Surrogate-model predictions

According to ML-r²SCAN+rVV10, monoclinic MoO2(10-1)/orthorhombic RuB2(110) has a work per unit area to separate the interface into two free surfaces of 2.03 J/m^2.